Estimates, from a fitted model

Columns: ML-estimated incompressibility [GPa]; ML-estimated total thermal conductivity [W/(m K)]; ML-estimated enthalpy of formation ΔH_f [eV/atom]
GaV4S7.68O0.32 = 114, 2.30, -1.10
MgSr$_2$F$_6$ = 72, 2.78, -4.10
Cr$_3$B = 250, 29.0, -0.27
DyAl$_{0.3}$B$_{1.67}$ (#191) = 139, 24.6, -0.69
LaPr$_{0.5}$Gd$_{0.5}$O$_3$ = 132, 1.71, -3.73
Er$_2$Ge$_4$CN$_6$ = 120, 4.78, -0.67
Hg0.94Cu0.06F2 (P42/mnm) = 80, 1.37, -1.62
SiBMo = 239, 30.0, -0.45